Output of a DFT surrogate for known or invented materials (not first-principles results):

Calculations on CsScTe4 [Pnma] with ML-r2SCAN with spin–orbit coupling yield a valence-band spin-splitting coefficient α of 0.0000 eV Å.